Estimates, from a fitted model

For each compound: ML-estimated formation enthalpy [eV atom⁻¹]; ML-estimated atomic volume [Å³ per atom]
CoBU | -0.39 13.09
protactinium pentafluoride (PaF$_{5}$) | -3.88 15.37
SrThNiGe$_{2}$ | -0.76 22.9
Th2In9Si4Ni2Sn3 | -0.33 22.5
U$_{7}$Cu$_{3}$ | 0.01 19.20